tetragonal Mg$_{8}$AgIn$_{2}$ (space group P4/mmm, tetragonal); ML-r²SCAN; elastic constant (C12) 27 GPa
Ca4LaZn7Cu2Sn4Pd2 (space group Amm2); ML-r²SCAN; hydrostatic bulk modulus 67 GPa
monoclinic CaSnGe$_{2}$S$_{6}$ (space group C2/c, monoclinic); ML-HSE06; predicted least direct gap with spin-orbit coupling 2.0 eV
cubic In$_{6}$CrPt (space group Pm-3, cubic); ML-r²SCAN; bulk over shear modulus 2.2
CaRh2GeAs (space group C2/m); ML-r²SCAN; reflectance (633 nm) 49 %
Mn8Ni6MgGaSb8 (space group F-43m); ML-r²SCAN; size of the spin polarisation at Fermi level 60 %
Tl2Y2PuSe6 (space group C2/m); ML-r²SCAN+rVV10 shifted to the HSE06 gap; efficiency of an ideal solar cell 0.5 μm thick by direct absorption 22 %
Mg2Al3ZnMo3O12 (space group P21); ML-r²SCAN shifted to the HSE06 gap; refractive index at 589 nm 2.0